| Compound | Functional | Mass density (ρ) [g/cc] |
|---|---|---|
| amorphous Si48Y43Ta9 oxide | an ML model of a learned potential | 4.15 |
| amorphous Si57Ti34Y9 oxide | an ML model of a learned potential | 2.95 |
| Si0.79La0.21Ox glass | an ML model of a learned potential | 3.07 |
| Sr0.45Si0.41Y0.14O1.48 glass | an ML model of a learned potential | 3.85 |
| silicon magnesium scandium oxynitride glass (Si0.78Mg0.13Sc0.09O1.282N0.362) | an ML model of a learned potential | 2.62 |
| Se0.6Te0.29Si0.11 glass | an ML model of a learned potential | 4.37 |
| Ge0.43Al0.3La0.27O1.71 glass | an ML model of a learned potential | 4.29 |
| silicon scandium oxynitride glass (Si0.63Sc0.37O1.253N0.374) | an ML model of a learned potential | 2.96 |
| Te0.44Ge0.32Se0.19Sb0.05 glass | an ML model of a learned potential | 5.09 |
| amorphous Si86La14 oxynitride with 18% N | an ML model of a learned potential | 3.03 |
| amorphous Ge63Sr28Ti9 oxide | an ML model of a learned potential | 3.90 |
| Si0.57Al0.33Sr0.1O1.73 glass | an ML model of a learned potential | 2.61 |
| Se0.72As0.19Ga0.09 glass | an ML model of a learned potential | 4.31 |
| Al0.45Ge0.37Mg0.18O1.59 glass | an ML model of a learned potential | 3.27 |
| Te0.79Ge0.21 glass | an ML model of a learned potential | 5.38 |
| La0.69Si0.22Al0.09O1.61 glass | an ML model of a learned potential | 5.31 |
| amorphous Si86La9Al5 oxynitride with 7% N | an ML model of a learned potential | 2.67 |
| S0.71Se0.29 glass | an ML model of a learned potential | 2.61 |
| Te0.43Ge0.32Sb0.25 glass | an ML model of a learned potential | 5.70 |
| amorphous Se60La40 oxide | an ML model of a learned potential | 4.59 |
| amorphous La39Al33Si28 oxide | an ML model of a learned potential | 4.28 |
| arsenic-selenium glass (60 at.% As and 40 at.% Se) | an ML model of a learned potential | 4.32 |
| amorphous Si69Mg17Al8Sc6 oxide | an ML model of a learned potential | 2.42 |
| Y0.44Al0.34La0.22Ox glass | an ML model of a learned potential | 4.76 |
| amorphous Ge38Sb22As5Te35 | an ML model of a learned potential | 5.55 |
| Se0.69Sb0.12S0.1Ga0.09 glass | an ML model of a learned potential | 4.44 |
| amorphous Si91Mg9 oxynitride with 40% N | an ML model of a learned potential | 2.65 |
| Te0.86Ga0.14 glass | an ML model of a learned potential | 5.60 |
| amorphous As36Te64 | an ML model of a learned potential | 5.50 |
| Al0.67Si0.28Ti0.05O1.67 glass | an ML model of a learned potential | 2.71 |
| Se0.63Si0.37 glass | an ML model of a learned potential | 3.00 |
| Sc0.58Si0.42O1.71 glass | an ML model of a learned potential | 3.14 |